Estimates for ideal, clean interfaces

compound; functional; remark; work of separation [J/m²]
CaWO4 (112) with a CuS (0001) overlayer; estimated r²SCAN+rVV10; this method failed a lab check: work of separation; 0.54
P6/mmm NdGa2(10-12) on P63/mmc Zr(0001); estimated r²SCAN+rVV10; -; 2.81